Neither calculated nor measured, every value below is a machine-learned model's estimate of what the named method would find. Some random noise has been added.

Here the work of adhesion (energy per area to part the interface into relaxed surfaces, leaving the impurity where the energy is lower) for sodium (110) on Si-terminated FeSi-structured cobalt monosilicide (111) with 8.3 atoms of chlorine per square nanometre where the two meet (remark: not checked against measurements) is given by estimated r²SCAN as about 1.4 J/m2.
If estimated r²SCAN is used for antimony at a site normally held by Si at the buried interface of TiPt$_{3}$ (relaxed from COD 1539263)-covered silicon (111) (remark: an idealized interface), the resulting interface segregation energy (referenced to the dopant inside the semiconductor, negative if the best interface site attracts it) is about -1.1 eV.
Method: estimated r2SCAN+rVV10; property: interfacial work of separation (both surfaces relaxed, impurity retained by the one that binds it more strongly); structure: palladium (111) on monoclinic tungsten trioxide-structured tungsten trioxide (010) with 3.6e14 aluminum atoms per square centimetre where the two meet (remark: this method failed a lab check: a work of adhesion's change between two substrates); value: about 1.30 J/m2.
We report the estimated r²SCAN interfacial work of separation for platinum (001) deposited over hydrogen at 1.08 monolayer coverage on monoclinic tungsten trioxide-structured tungsten trioxide (001) (remark: not checked against measurements) as about 0.0 J/m2.
For a system consisting of the silver (111)/β-YF3-structured yttrium fluoride (111) junction incorporating chlorine at a coverage of 0.94 ML (remark: this method failed a lab check: a work of adhesion's change between two substrates), the estimated r2SCAN+rVV10 relaxed adhesion energy (work per area to split the interface, minimized over which surface keeps the impurity) is 0.4 J/m2.
With exchange and correlation described by estimated HSE, the binding energy (positive if they attract) (between neutral defects) for the aluminum interstitial paired with the sulfur interstitial in germanium is about 1.3 eV.
Estimated r²SCAN puts the segregation energy (energy change on moving the dopant from inside the semiconductor to its most stable interface site) for tellurium at a site normally held by Si at an interface site in the Zr$_{2}$Cu/silicon (001) stack (remark: an idealized interface) at about -2.6 eV.
With the estimated HSE functional, the binding energy (positive if they attract) (between neutral defects) for the Zr interstitial complexed with the Ru interstitial in diamond-cubic germanium (Fd-3m, No. 227) works out to about 1.9 eV.
For a magnesium-site vacancy next to a lanthanum-on-magnesium substitution in rock-salt MgO, the binding energy (neutral defects, energy cost of separating the pair) at the estimated HSE level of theory is 5.5 eV.
Here the E_b (neutral defects, energy cost of separating the pair) for a Cu interstitial next to an As atom occupying a N lattice site in c-BN is given by estimated HSE as about 1.17 eV.
Note on a substitutional P dopant neighboring an interstitial Cr atom in diamond cubic Si (No. 227): complex binding energy (positive = bound) for neutral pair from neutral constituents with estimated HSE is 0.4 eV.
The estimated r2SCAN+rVV10 prediction for the relaxed interfacial work of separation of rhenium (0001) bonded to monoclinic tungsten trioxide-structured tungsten trioxide (010) with 1.4e15 atoms/cm² of boron in between (remark: this method failed a lab check: a work of adhesion's change between two substrates) is about 0.74 J/m2.
The estimated HSE prediction for the cumulative binding energy of a vacancy whose nearest neighbours include one Al and one Se in Ge (germanium) (remark: all defects neutral) is about 3.34 eV.
